* Rb3Ca2US6 (C2/m): ML-r²SCAN+rVV10 and r²SCAN polaron mass for electrons 4.4 mₑ
* NaPS (Pnma): ML-r2SCAN meta-GGA polaron mass for electrons 1.33 mₑ
* potassium lanthanum copper oxide KLaCuO3 (C2/m, no. 12): ML-r2SCAN meta-GGA polaron mass for electrons 3.66 mₑ
* Be2PoBi8Te15Se (Pma2): ML-r²SCAN+rVV10 and r²SCAN polaron mass for electrons 0.239 mₑ
* tin hafnium oxide SnHfO4 (P2/c, no. 13): ML-r2SCAN meta-GGA polaron mass for electrons 0.61 mₑ
* BiSb3PtO7 (C2221): ML-r2SCAN meta-GGA polaron mass for electrons 1.40 mₑ
* OsAsS (P42/m, no. 84): ML-r2SCAN meta-GGA polaron mass for electrons 1.00 mₑ
* Sr2CdTeC (P-1, no. 2): ML-r²SCAN+rVV10 and r²SCAN polaron mass for electrons 0.65 mₑ
* La3FeSeO4F10 (P-1, no. 2): ML-r2SCAN meta-GGA polaron mass for electrons 14.0 mₑ
* KCaBe2(BO3)2F (Cc, no. 9): ML-r2SCAN meta-GGA polaron mass for electrons 1.12 mₑ
* lithium scandium telluride LiScTe2 (R-3m, no. 166): ML-r2SCAN meta-GGA polaron mass for electrons 0.64 mₑ
* CdIn2GeN4 (I-42m): ML-r2SCAN meta-GGA polaron mass for electrons 0.090 mₑ
* yttrium silver aluminum sulfide Y2AgAlS5 (Cmc21, no. 36): ML-r2SCAN meta-GGA polaron mass for electrons 1.42 mₑ
* InGa2As3 (I-4m2): ML-r²SCAN+rVV10 and r²SCAN polaron mass for electrons 0.0399 mₑ
* ZnGe2SnO6 (P21/c, no. 14): ML-r2SCAN meta-GGA polaron mass for electrons 1.93 mₑ
* lanthanum silver aluminum selenide La2AgAlSe5 (Cmc21, no. 36): ML-r2SCAN meta-GGA polaron mass for electrons 1.25 mₑ
* CaGe2B2O8 (Pnma): ML-r2SCAN meta-GGA polaron mass for electrons 0.84 mₑ
* SrCa2AlN3 (P21/c): ML-r²SCAN+rVV10 and r²SCAN polaron mass for electrons 0.50 mₑ
* Al3InGa3FeAg8S16 (P1, no. 1): ML-r2SCAN meta-GGA polaron mass for electrons 2.44 mₑ
* magnesium zirconium oxide MgZrO3 (P21/c, no. 14): ML-r2SCAN meta-GGA polaron mass for electrons 8.1 mₑ
* potassium lithium zirconium oxide K2Li14Zr3O14 (Immm, no. 71): ML-r2SCAN meta-GGA polaron mass for electrons 2.32 mₑ
* Cd5SeTe4 (I-4m2, no. 119): ML-r2SCAN meta-GGA polaron mass for electrons 0.092 mₑ
* NaCa12Si4O18(SO4)2F (R-3m, no. 166): ML-r2SCAN meta-GGA polaron mass for electrons 1.06 mₑ
* thallium fluoride TlF3 (R-3c, no. 167): ML-r2SCAN meta-GGA polaron mass for electrons 1.00 mₑ